compound & symmetry & case & method & remark & result \\
\hline
zinc scandium oxide Zn$_{2}$Sc$_{2}$O$_{5}$ & P2$_{1}$ & - & ML-DFT-r2SCAN & - & effective mass of electrons 0.49 m0 \\
orthorhombic PuCe2CaN4(001) surface & Imma & - & ML-DFT-r2SCAN & - & work function 2.12 eV \\
amorphous Hf$_{0.51}$Zn$_{0.29}$Si$_{0.2}$O$_{1.71}$ & - & - & ML-r2SCAN+rVV10 & a learned potential made the glass & density 7.12 g/cm³ \\
(H$_{3}$O)UTaO$_{6}$ & P2$_{1}$ & - & ML-DFT-HSE06 & - & predicted bandgap 4.03 eV \\
SrSNi$_{2}$As$_{2}$ & P$\bar{3}$m1 & - & ML-DFT-r2SCAN & - & formation energy per atom -0.76 eV/atom \\
La$_{6}$Y$_{2}$Al$_{5}$ZnRu$_{4}$ & C2/m & - & ML-DFT-r2SCAN & - & intraband plasma frequency 2.32 eV \\
strontium calcium magnesium oxide SrCa$_{2}$MgO$_{4}$ & R$\bar{3}$m & (01$\bar{1}$8)-oriented surface & ML-DFT-r2SCAN & - & valence band maximum below the vacuum level 4.02 eV \\
potassium mercury oxide KHg$_{3}$O$_{2}$ & Ibam & (100)-oriented surface, from the bulk band edges & ML-DFT-r2SCAN & - & valence band maximum below the vacuum level 4.70 eV \\
titanium phosphide Ti$_{3}$P$_{2}$ & I4/mmm & - & ML-DFT-r2SCAN & - & formation energy per atom -1.12 eV/atom \\
SrSmGa3O7 & Cmm2 & - & ML-DFT-r2SCAN & - & formation energy per atom -2.68 eV/atom \\
amorphous Nb5Te82Se13 & - & - & ML-r2SCAN+rVV10 & a learned potential made the glass & density 5.56 g/cm³ \\
amorphous Ti$_{0.73}$Hf$_{0.16}$Al$_{0.11}$O$_{1.945}$ & - & - & ML-r2SCAN with HSE06's shift & a learned potential made the glass; this method failed a lab check & predicted E$_{g}$ (Tauc) 4.09 eV \\
clathrate-I Ba$_{4}$Au$_{3}$Ge$_{20}$ & - & - & ML-DFT-r2SCAN & - & incompressibility 66 GPa \\
amorphous La$_{0.84}$Ta$_{0.16}$O$_{1.66}$ & - & - & ML-DFT-r2SCAN & a learned potential made the glass & static k value 25.7 \\
P-4m2 Ga2AsP(001) [zincblende (100)] on Fm-3m BaS(100) & - & - & ML-r2SCAN+rVV10 with HSE06 band edges & - & E$_{v}$(Ga$_{2}$AsP) - E$_{v}$(BaS) 1.73 eV \\
BeLuAsTe & Pna21 & - & ML-DFT-r2SCAN & - & optical dielectric constant 9.4 \\